Please note that all values here are machine-learned estimates of the indicated method's results, not actual calculations or measurements. Some random noise has been added.

ML-r2SCAN puts the minimum segregation energy (interface minus semiconductor interior, at the most favourable site) for the Ti interstitial at the plane of contact between VN and Si(100) (remark: an idealized interface) at -2.2 eV.
At the ML-r²SCAN+rVV10 level, the interfacial work of separation for Sn(100)/RuSi(110) with O at 0.88 monolayer coverage between film and substrate (remark: this method has passed no lab check, and failed one on pairs that react) is 0.46 J/m^2.
Next is Sb on O's site next to interstitial Hf in alpha-SnO (P4/nmm), where ML-HSE06 puts the binding energy Eb (neutral defects, energy released on pairing) at about 0.3 eV.
For a complex of the silicon vacancy and platinum substituting for hafnium in zircon-type HfSiO4, ML-HSE06 gives the pair binding energy (neutral pair from neutral constituents, > 0 is attractive) as about 1.7 eV.
In this work, the relaxed work of adhesion for Al(001) bonded to VN(001) with 0.40 ML of B in between (remark: this method has passed no lab check, and failed one on pairs that react) at the ML-r²SCAN+rVV10 level is about 1.6 J/m^2.
For the interfacial work of separation for a layer of Au(001) on a substrate of VB(111) with 3.8 P atoms per square nanometre sandwiched between them (remark: this method has passed no lab check, and failed one on pairs that react), the ML-r²SCAN+rVV10 value is 1.4 J/m^2.
